Estimates, from a fitted model

Columns: ML-estimated formation enthalpy [eV atom⁻¹]; ML-estimated Debye temperature θ_D [K]; ML-estimated bulk modulus B [gigapascals]; ML-estimated thermal conductivity k [W/(m K)]
N1 Na1 Sr1 (Pnma): -0.40 345 57 2.9
Li3 O1: -1.52 691 46.0 53
As2 Ga1 Ho3 S9: -1.35 270 53 0.9
N3 Sc5: -1.69 590 140 30
Ca4 I6 Se1: -1.92 158 18.9 0.8
Zn0.86Te0.92S0.08: -0.61 222 52 4.4
Dy6 Ge2 Ni1 S14: -1.68 296 73 1.1
Au1 Pt1 (P63/mmc): 0.02 213 227 120
In2P3HO11: -2.25 436 65 3.3
Ba1 Ge2 Mg1 O6: -2.57 409 84 2.7
As3 Na1: -0.19 194 18.7 1.7
HSrN: -0.76 332 51 3.4
Ge1 Mg2 S4: -1.19 375 56 2.1
Nb5.3Ni7.7: -0.24 389 202 24
Al2Se5: -0.75 217 21.7 1.2
Gd1 Zr3: -0.08 253 72 12
Te0.99Se0.01: -0.02 152 19.3 1.7
Tl(AgTe)2: -0.16 115 32.6 4.9
Rh2 V3 (P-3m1): -0.28 409 218 13
Mg0.41Ni0.59O: -2.01 701 176 17
Mn1 Sr1: 0.07 179 23.6 3.6
Pb5 Zr6: -0.49 244 100 7.6
Ga1 H3 O3 (P21/c): -1.49 533 61 3.9
Co3 Cr1: 0.04 558 200 33
Cs1 F6 Ta1 (R-3): -3.42 145 12.0 1.1
FeGe0.3Sn0.7: -0.08 326 95 7.4
Cs3 H5 Zn1: -0.32 167 10.8 1.3
HfH3: -0.33 434 130 26
H5 Ni1 Rb3: -0.27 205 14.1 1.6
O15 Sc6 Sr2 Zn4: -3.20 521 146 3.1
Cl1 Ga1 Se1: -1.06 188 22.6 2.0
NiC2: 0.33 635 224 37